Rough figures, taken from calculations and perturbed at random

## monoclinic HfO2, calcium–lanthanum defect pair (Ca_Hf–La_Hf)
approximate hybrid DFT (HSE06) results
binding energy (n-type limit, E_F = E_c, isolated defects minus complex): -0.26 eV